Approximate values from a learned model for known or invented materials (not simulated directly):

1. ZnCdS2 (P-4m2), (112) surface, from the bulk band edges: ML-HSE06 ionization potential 6.63 eV
2. Ba₂MnO₄ (barium manganese oxide) (Pnma), (210) facet, from the bulk band edges: ML-r²SCAN+U ionization potential 4.30 eV
3. Sr2FeNbO6 (Fm-3m), (110) surface, from the bulk band edges: ML-HSE06 ionization potential 7.31 eV
4. AuInSiTe₄(11-1) (C2), from the bulk band edges: ML-HSE06 ionization potential 5.51 eV
5. ordered Mg₀.₇₅Cd₀.₂₅VF₄(111) (Cmmm), from the bulk band edges: ML-r²SCAN+U ionization potential 4.37 eV
6. MnNi₃BCO₈(013) (Pmm2), from the bulk band edges: ML-HSE06 ionization potential 6.39 eV
7. CdMgTe2 (Cm), (010) surface, from the bulk band edges: ML-HSE06 ionization potential 6.06 eV
8. LaH₂Br(0001) (R-3m), from the bulk band edges: ML-HSE06 ionization potential 6.41 eV